Estimates, from a fitted model

For each compound: ML-estimated volume per atom [Å³/atom]; ML-estimated bulk modulus B [GPa]; ML-estimated Debye temperature [kelvin]; ML-estimated modulus of elasticity [GPa]; ML-estimated formation enthalpy [eV/atom]
TlSr2NdCu2O7 | 13.69 105 364 149 -2.12
LiCo2P4O10Cl4 | 15.08 36.9 365 55 -2.06
Li2GeTi6O12 | 10.82 150 616 172 -2.98
CuGa0.2Al0.8O2 | 10.41 189 576 204 -2.20
Li2V2CuAs2O12 | 11.62 62 438 93 -1.93
KNaGe5H4O7 | 14.39 25.4 294 39.0 -1.32
Nd4Si16Co3 | 16.88 110 482 180 -0.55
CsSrH3N2 | 16.39 24.8 226 32.5 -0.57